Surrogate-model predictions

- 4H-silicon carbide, defect pair of the lithium interstitial and vanadium substituting for silicon: surrogate HSE06 pairing energy for vanadium_Si⁰ + Li_i⁺ -> (vanadium_Si-Li_i)⁺ (> 0 is attractive) 0.53 eV